# Output of a DFT surrogate for possibly hypothetical materials

crystal  symmetry  case  theory  median lifetime of the phonons responsible for heat conduction [ps]
Y4Nb3Ni8SbO24  P2/c  at 300 K  ML-r²SCAN+U  12.1
monoclinic Cs<sub>6</sub>Zn<sub>2</sub>Bi<sub>5</sub>SbO<sub>17</sub>  #5  at 300 K  ML-r2SCAN  8.4
La6CoBr10  P-1  at 300 K  ML-r²SCAN+rVV10  12.8
Tl2MnSnS4  Pc  at 300 K  ML-r2SCAN  8.3
tetragonal Ga<sub>2</sub>GeTe  #99  at 300 K  ML-r²SCAN+rVV10  38.8
orthorhombic Sr<sub>2</sub>Si  #62  at 300 K  ML-r2SCAN  7.6
orthorhombic Ca<sub>4</sub>LaSc<sub>3</sub>O<sub>10</sub>  #46  at 300 K  ML-r2SCAN  3.60
tetragonal Ge<sub>2</sub>MoO<sub>6</sub>  #136  at 300 K  ML-r²SCAN+U  9.1